ML-r2SCAN+rVV10 gives a-O$_{67}$Fe$_{33}$ (1.716 g/cm3) (remark: a learned potential made the glass) a formation energy of -1.77 eV atom⁻¹.

ML-HSE06 + SOC gives the InP/ZnSe$_{1-x}$Te$_{x}$ (x = 0.8125) interface (substrate: Zn$_{0.25}$Cd$_{0.75}$Se(001)) (remark: this method failed a lab check) a valence band lineup (first layer measured from the second layer) of -0.25 eV.